Machine-learning estimates, not calculations

Q: What does ML-predicted HSE06 give for Zn on the Si sublattice adjacent to a single Al atom replacing Si in α-quartz SiO2 (remark: shallow levels aren't counted)?
A: The ε(+1/0) referenced to the valence band edge is 0.5 eV.